# Properties predicted by machine learning for known or invented materials (not calculations)

With ML-DFT-r2SCAN, we obtain for KBa5Hf5NbO18 (Pmmm) a compression modulus of 170 GPa.

Calculations on Sn8FeLa2 (P4/mmm) with ML-DFT-r2SCAN yield a compression modulus of 58 GPa.

Calculations on Ta4AcC4 (R-3m) with ML-DFT-PBEsol yield a compression modulus of 219 GPa.

With ML-DFT-r2SCAN, we obtain for Sn4Ga4SrBa (I4/mmm) a compression modulus of 44.6 GPa.

With ML-r²SCAN+rVV10, we obtain for GaSc4C2S (P-6m2) a compression modulus of 109 GPa.

With ML-DFT-PBEsol, we obtain for Se5MoMnBi (Pmm2) a compression modulus of 40.2 GPa.

With ML-DFT-r2SCAN, we obtain for ordered In0.5Al0.5S (I4/mcm) a compression modulus of 37.2 GPa.

With ML-DFT-r2SCAN, we obtain for Fe14SiGe10 (P4_332) a compression modulus of 130 GPa.

With ML-DFT-r2SCAN, we obtain for Ga3In2Ti18N6O8 (P6_3/mmc) a compression modulus of 191 GPa.

Calculations on HfMnCu2S4 (C2/m) with ML-DFT-r2SCAN yield a compression modulus of 67 GPa.

With ML-r²SCAN+rVV10, we obtain for Ta2Sm2BaSiO11 (Cmc2_1) a compression modulus of 142 GPa.

Calculations on C16H21N3 (Cc) with ML-r²SCAN+rVV10 yield a compression modulus of 11.0 GPa.

With ML-DFT-r2SCAN, we obtain for Sr3Fe7Zn2 (R-3m) a compression modulus of 63 GPa.

Calculations on Pb2Fe3 (R-3m) with ML-DFT-r2SCAN yield a compression modulus of 72 GPa.

Calculations on Ti8Ge2C3N3 (P-3m1) with ML-DFT-r2SCAN yield a compression modulus of 216 GPa.

With ML-DFT-r2SCAN, we obtain for Al4Rh3 (Fmm2) a compression modulus of 177 GPa.

With ML-DFT (LDA), we obtain for Y6Sc3Ta2NbC6 (R3) a compression modulus of 96 GPa.

With ML-r²SCAN+rVV10, we obtain for InSiS (R3) a compression modulus of 38.6 GPa.

Calculations on Ta2TiCO2 (Amm2) with ML-DFT-r2SCAN yield a compression modulus of 263 GPa.

Calculations on MgMo4GeC2 (P-6m2) with ML-DFT-r2SCAN yield a compression modulus of 200 GPa.

With ML-DFT-PBEsol, we obtain for Ru2TiO6 (P2_1/c) a compression modulus of 244 GPa.

Calculations on K6Te2MoRu2O7 (P-1) with ML-r²SCAN+rVV10 yield a compression modulus of 33.4 GPa.

Calculations on Ce21Cs2O6H18 (P-62m) with ML-DFT-r2SCAN yield a compression modulus of 45.7 GPa.

With ML-DFT-r2SCAN, we obtain for CuMgCeNaS5 (R-3m) a compression modulus of 47.5 GPa.

With ML-DFT-r2SCAN, we obtain for BaCeCrN4 (P21/m) a compression modulus of 76 GPa.

Calculations on ZnSrSe2 (Pmn2_1) with ML-r²SCAN+rVV10 yield a compression modulus of 47.6 GPa.

With ML-r²SCAN+rVV10, we obtain for NaCeSe2 (R-3m) a compression modulus of 39.4 GPa.

With ML-DFT-r2SCAN, we obtain for Sc4Co2Au (I4/mmm) a compression modulus of 88 GPa.

Calculations on Hf2Y3SrSb4P2 (P2/c) with ML-r²SCAN+rVV10 yield a compression modulus of 76 GPa.

Calculations on Tl5Bi10As3S22 (P1) with ML-r²SCAN+rVV10 yield a compression modulus of 27.2 GPa.

With ML-DFT-r2SCAN, we obtain for Ni3Mo2N4 (C2/m) a compression modulus of 253 GPa.

Calculations on Al72HgLa23 (P-6m2) with ML-DFT-r2SCAN yield a compression modulus of 71 GPa.